Neural-network predictions for real and hypothetical materials

Q: What does ML-r2SCAN shifted to the HSE06 gap give for monoclinic CsBiGe2O6 [C2/c, #15]?
A: The refractive index extrapolated to infinite wavelength is 1.86.

Q: What does ML-r2SCAN+rVV10 shifted to the HSE06 gap give for monoclinic C13H11Br2N3O3 [P21, #4]?
A: The refractive index extrapolated to infinite wavelength is 1.81.

Q: What does ML-r2SCAN shifted to the HSE06 gap give for orthorhombic ordered Mg0.25Cd0.75Se0.875S0.125 [Pnma, #62]?
A: The refractive index extrapolated to infinite wavelength is 2.33.

Q: What does ML-r2SCAN+U shifted to the HSE06 gap give for monoclinic titanium(III) fluoride [C2/c, #15]?
A: The refractive index extrapolated to infinite wavelength is 1.571.

Q: What does ML-r2SCAN+rVV10 shifted to the HSE06 gap give for monoclinic C8H4N8Tl2 [C2/c, #15]?
A: The refractive index extrapolated to infinite wavelength is 1.96.

Task: estimate the ML-r2SCAN+U shifted to the HSE06 gap result for triclinic strontium iron cobalt oxide (Sr4Fe2Co2O11) [P1, #1].
Answer: refractive index extrapolated to infinite wavelength 2.54

Task: estimate the ML-r2SCAN shifted to the HSE06 gap result for Sc5Cu3Ag2Sn3S13 [Cm].
Answer: refractive index extrapolated to infinite wavelength 2.98

Q: What does ML-r2SCAN shifted to the HSE06 gap+SOC give for KRb3SnSe4 [R-3m]?
A: The refractive index extrapolated to infinite wavelength is 2.01.

Q: What does ML-r2SCAN shifted to the HSE06 gap give for monoclinic B3Sb3Ir2O14 [P21/m, #11]?
A: The refractive index extrapolated to infinite wavelength is 2.20.

Task: estimate the ML-r2SCAN shifted to the HSE06 gap result for double perovskite Ca2NaIO6.
Answer: refractive index extrapolated to infinite wavelength 1.77

Task: estimate the ML-r2SCAN shifted to the HSE06 gap+SOC result for orthorhombic AgZnCsPoTe [P212121, #19].
Answer: refractive index extrapolated to infinite wavelength 2.85

Q: What does ML-r2SCAN shifted to the HSE06 gap give for monoclinic TlCa2SbO6 [C2/m, #12]?
A: The refractive index extrapolated to infinite wavelength is 2.04.

Task: estimate the ML-r2SCAN shifted to the HSE06 gap result for tetragonal ruthenium titanium oxide (RuTiO4) [I41md, #109].
Answer: refractive index extrapolated to infinite wavelength 2.97

Task: estimate the ML-r2SCAN shifted to the HSE06 gap result for trigonal rubidium iron osmium oxide (RbFeOsO6) [P312, #149].
Answer: refractive index extrapolated to infinite wavelength 2.42

Q: What does ML-r2SCAN+rVV10 shifted to the HSE06 gap give for monoclinic Sr2P7Cl [P21/m, #11]?
A: The refractive index extrapolated to infinite wavelength is 2.60.

Q: What does ML-r2SCAN shifted to the HSE06 gap+SOC give for rhombohedral bismuth rubidium chloride (Bi5Rb3Cl12) [R-3c, #167]?
A: The refractive index extrapolated to infinite wavelength is 2.25.